A fitted model's guesses for possibly hypothetical materials

[ML-DFT-PBEsol] NdCo2Pd (Pmma): phonon-limited resistivity at 300 K = 33 μΩ cm
[ML-DFT-r2SCAN] Zn₅Mo₂Ir₃O₅ (Pmm2, no. 25): phonon-limited resistivity at 300 K = 25 μΩ cm
[ML-DFT-r2SCAN] Zr4BeSiB6 (Pmm2): phonon-limited resistivity at 300 K = 11 μΩ cm
[ML-DFT-r2SCAN] Ta₃AlSi₂ (P6₃/mmc, no. 194): phonon-limited resistivity at 300 K = 36 μΩ cm
[ML-PBEsol + spin-orbit coupling] HfV2Pd9 (P4/mmm): phonon-limited resistivity at 300 K = 34 μΩ cm
[ML-DFT-PBEsol] Ti₃Ge₂ (P4/mbm, no. 127): phonon-limited resistivity at 300 K = 43 μΩ cm
[ML-DFT-r2SCAN] TaWPt (P4/nmm, no. 129): phonon-limited resistivity at 300 K = 17 μΩ cm
[ML-DFT-r2SCAN] Ni₃Sn₂Te₈Pt₄ (R-3m, no. 166): phonon-limited resistivity at 300 K = 44 μΩ cm
[ML-PBEsol + spin-orbit coupling] MgZnLa₂ (Imm2, no. 44): phonon-limited resistivity at 300 K = 84 μΩ cm
[ML-DFT-PBEsol] Pd₂NiAl (I4/mmm, no. 139): phonon-limited resistivity at 300 K = 10 μΩ cm
[ML-DFT-r2SCAN] Y₇Pt₃ (P6₃mc, no. 186): phonon-limited resistivity at 300 K = 252 μΩ cm
[ML-DFT-r2SCAN] Tb₂Y₃Al₂Zn₅Pt₃ (I-4, no. 82): phonon-limited resistivity at 300 K = 82 μΩ cm
[ML-DFT-r2SCAN] TiCaAs (Pnma, no. 62): phonon-limited resistivity at 300 K = 106 μΩ cm
[ML-DFT-r2SCAN] RbTa₃Nb₃Te₈ (P4₂/mcm, no. 132): phonon-limited resistivity at 300 K = 181 μΩ cm
[ML-DFT-r2SCAN] KIn₄S₃ (P4/mmm, no. 123): phonon-limited resistivity at 300 K = 76 μΩ cm
[ML-DFT-r2SCAN] ErPdIn4 (Cmcm): phonon-limited resistivity at 300 K = 23 μΩ cm
[ML-DFT-PBEsol] DyCuGe (P6₃mc, no. 186): phonon-limited resistivity at 300 K = 34 μΩ cm
[ML-DFT-r2SCAN] MgIn₄N₅ (I-4, no. 82): phonon-limited resistivity at 300 K = 37 μΩ cm
[ML-PBEsol + spin-orbit coupling] Rh₆In₅Ga (Cmmm, no. 65): phonon-limited resistivity at 300 K = 8 μΩ cm
[ML-DFT-PBEsol] AcCu6Pt2 (P1): phonon-limited resistivity at 300 K = 16 μΩ cm
[ML-DFT-r2SCAN] MgCu₂Si (P6₃/mmc, no. 194): phonon-limited resistivity at 300 K = 10 μΩ cm
[ML-DFT-r2SCAN] SrPt₄Ge₁₂ (C2/m, no. 12): phonon-limited resistivity at 300 K = 87 μΩ cm
[ML-PBEsol + spin-orbit coupling] Sr2PtGe3 (P-1): phonon-limited resistivity at 300 K = 54 μΩ cm
[ML-DFT-r2SCAN] La₅InAl₄ (P4/mmm, no. 123): phonon-limited resistivity at 300 K = 50 μΩ cm